Estimates for ideal, clean interfaces

Compound & Method & Remark & Result \\
\hline
Fe3Al(100)/ScAl3(100) stack & ML-estimated r2SCAN+rVV10 & - & work of interfacial separation 4.27 J m-2 \\
Sr(001) on IrO2(110) (rutile structure) & ML-estimated r2SCAN+rVV10 & this method has passed no lab check, and failed one on pairs that react & work of separation (WoS) 3.31 J m-2 \\
V2AlC(10-10)/Sn(100) stack & ML-estimated r2SCAN+rVV10 & - & work of interfacial separation 1.53 J m-2 \\
CuZn(110)/Ti-terminated Mn5Si3-type Ti5Si3(0001) interface & ML-estimated r2SCAN+rVV10 & this method has passed no lab check, and failed one on pairs that react & work of separation (WoS) 3.34 J m-2 \\